Rough figures, taken from calculations and perturbed at random

{"compound": "IGZO", "space_group": "P2/m", "system": "Zn(Ga)–V(In) pair, ordered alloy", "method": "approximate HSE06 hybrid DFT", "remark": "Zn_Ga–v_In(+1) can rearrange into a lower defect; the host may rearrange around Zn_Ga–v_In(+1); a lower state of Zn_Ga–v_In(+1) may be missing; Zn_Ga–v_In(0) can rearrange into a lower defect; the host may rearrange around Zn_Ga–v_In(0); Zn_Ga–v_In can rearrange into a lower defect", "transition level above valence band (+1/0) [eV]": 0.46}